These calculated values have been blurred a little, so none is exact.

For vacancy-assisted diffusion of substitutional Mg on Al sites in aluminum, the vacancy formation energy expected from approximate r²SCAN is 0.36 eV.
Next is vacancy-assisted diffusion of substitutional Cu on Ru sites in ruthenium, where approximate r²SCAN puts the vacancy formation energy at about 2.6 eV.
Using approximate r²SCAN, we find that the vacancy formation energy for vacancy-assisted diffusion of substitutional Mg on Mo sites in molybdenum is about 2.9 eV.
Checked the approximate r²SCAN vacancy formation energy for vacancy-assisted diffusion of substitutional vanadium on Pt sites in platinum (remark: In r2SCAN the guest polarises the host, so that the supercell has 14 Bohr magnetons at the lowest form, and 4 at the saddle) and got about 0.6 eV.
